## Sr-terminated SrHfO3(010) (orthorhombic perovskite type)/TiN(001) interface
ML-r2SCAN+rVV10 with HSE06 band edges results
electron barrier: 1.14 eV

## interface of MgSe with InP, pseudomorphic on GaAs(001)
ML-HSE06+SOC results
remark: this method failed a lab check
hole barrier from the first layer into the second: -1.41 eV

## Sr3Se4Te4 (space group #31)
ML-r2SCAN+rVV10 results
energy of formation: -1.21 eV/atom

## Hf3Zr3P4N4 (space group #8)
ML-r2SCAN meta-GGA results
hole mass: 0.47 m_e